{"compound": "Mn2P4O9", "space_group": "R-3", "method": "ML-r2SCAN+rVV10", "incompressibility [GPa]": 45.7}
{"compound": "junction between Ge0.40625Si0.59375 and Ge0.125Si0.875, (001) orientation, at the in-plane lattice constant of Si", "method": "ML-HSE06 + SOC", "remark": "this method failed a lab check", "band offset CBM(Si0.875Ge0.125) − CBM(Si0.59375Ge0.40625) [eV]": -0.10}